Properties predicted by machine learning for possibly hypothetical materials.

| Crystal | Symmetry | Case | Method | Result |
|---|---|---|---|---|
| Nb3Rh on GaN(10-10) | - | - | ML-r2SCAN meta-GGA | specific interface energy γi 1.2 J m-2 |
| RbSrSb | P4/nmm | (110) face | ML-r2SCAN meta-GGA | ionization energy 3.0 eV |
| Rb2AgAsSe4 | Fddd | at a temperature of 300 K | ML-r2SCAN+rVV10 | lattice contribution to thermal conductivity in the isotopically pure limit 0.3 W m-1 K-1 |
| Zr2GaP | Cmcm | (111) surface | ML-r2SCAN meta-GGA | WF 4.0 eV |